crystal  symmetry  functional  predicted band gap [eV]
Ba<sub>2</sub>Hf<sub>2</sub>Ge<sub>3</sub>O<sub>12</sub>  P2<sub>1</sub>, monoclinic  ML-HSE  5.74
Mn2(CN2)S2  C2/m  ML-HSE  1.14
Lu2HgSiO6  P21/c  ML-HSE  3.49
SbCl<sub>4</sub>F  I-4, tetragonal  ML-GW (G0W0 from HSE06)  4.99
Ni<sub>2</sub>CoO<sub>2</sub>(LaO<sub>3</sub>)  Pbam, orthorhombic  ML-HSE  2.05
TeS  Cmcm  ML-HSE  0.00
CaSi<sub>7</sub>P<sub>10</sub>  P1, triclinic  ML-GW (G0W0 from r²SCAN)  1.46
KCu<sub>3</sub>Re<sub>6</sub>Te<sub>3</sub>S<sub>8</sub>  R3c, rhombohedral  ML-HSE  1.94
potassium calcium actinium fluoride KCa<sub>2</sub>AcF<sub>8</sub>  I-4m2, tetragonal  ML-HSE  8.99
Pb2B5O9I  Pnn2  ML-HSE  4.18
cesium strontium vanadium oxide Cs<sub>2</sub>SrV<sub>2</sub>O<sub>7</sub>  P-4m2, tetragonal  ML-HSE  5.04
potassium metaphosphate  P2<sub>1</sub>2<sub>1</sub>2<sub>1</sub>, orthorhombic  ML-DD-r²SCANH with spin-orbit coupling  10.11
sodium silver rhenium oxide NaAgRe<sub>2</sub>O<sub>8</sub>  C2/m, monoclinic  ML-DD-RSH-CAM with spin-orbit coupling  6.12
MnAl<sub>2</sub>SiO<sub>6</sub>  P1, triclinic  ML-HSE  4.66
barium manganese tin sulfide Ba<sub>2</sub>MnSnS<sub>5</sub>  Cmc2<sub>1</sub>, orthorhombic  ML-HSE  1.06
Ra2CaLa2Ce3O12  Pnma  ML-HSE  4.07